A fitted model's guesses (not simulated directly)

When C₈H₅Br₂NO in P2₁/c, monoclinic is calculated with ML-r2SCAN+rVV10, the predicted energy gap is 2.99 eV.
When amorphous Si₀.₇₁Al₀.₂₉O₁.₃₉₆N₀.₃₀₆ is calculated with ML-r2SCAN (remark: a learned potential made the glass), the dielectric constant κ (static) is 5.67.
When migration of the Se vacancy in Sn₈Sr₃BaSe₁₆ in Fddd, orthorhombic (ion charge: -2, path: the easiest) is calculated with ML-r2SCAN+rVV10 on a learned potential's paths, the Em is 0.88 eV.
We ran ML-r2SCAN on Sn₃Nb₃ZrS₃ in Immm, orthorhombic and found that its heat of formation is -0.80 eV per atom.
We ran ML-r2SCAN on a (001)-oriented Zn₃TiLi₅P₆ surface in P1̄, triclinic and found that its E_vac − E_VBM is 3.81 eV.
We ran ML-r2SCAN on Co₄Ga₈ZrHf₃ in Amm2, orthorhombic and found that its heat of formation is -0.44 eV per atom.
We ran ML-r2SCAN with HSE06's shift on amorphous Ge₁₁S₈₉ (at.%) (remark: a learned potential made the glass; this method failed a lab check) and found that its predicted Tauc gap is 2.46 eV.
We ran ML-HSE06 + spin-orbit coupling on In0.1875Ga0.8125P/Si0.34375Ge0.65625 on Si0.5Ge0.5(001) (remark: this method failed a lab check) and found that its valence band step from the second layer to the first layer is -0.68 eV.
When Dy2PtO5 in C2/c is calculated with ML-HSE06, the high-frequency dielectric constant is 4.67.
We ran ML-r2SCAN+U on CoMgF₆ in P1̄, triclinic (at 300 K) and found that its phonon thermal conductivity of the isotopically pure crystal is 6.9 W m⁻¹ K⁻¹.
When F on the O site (F_O) in Bi₂BaO₄ in C2/m, monoclinic is calculated with ML-r2SCAN+rVV10 with HSE06 band edges (remark: further charges may be stable), the (0/1+) level relative to the valence band maximum is 3.38 eV.
We ran ML-r2SCAN+D3 on amorphous Ge₈Si₁₈As₅Sb₄Te₆₅ (at.%) (remark: a learned potential made the glass) and found that its predicted band gap excluding tail states is 1.14 eV.
When a (102̄)-oriented Zn₃Si₂O₇ surface in P2₁, monoclinic is calculated with ML-r2SCAN, the E_vac − E_VBM is 7.27 eV.
When NpS₅Se in Immm, orthorhombic is calculated with ML-HSE06, the predicted energy gap is 1.29 eV.
When the (112) surface of LiMn3AlSe4S in I-42d is calculated with ML-r2SCAN+rVV10, the E_vac − E_VBM is 5.65 eV.
When a (100)-oriented Al₂GeBi₄Se₁₀ surface in C2/m, monoclinic is calculated with ML-r2SCAN+rVV10, the E_vac − E_VBM is 5.21 eV.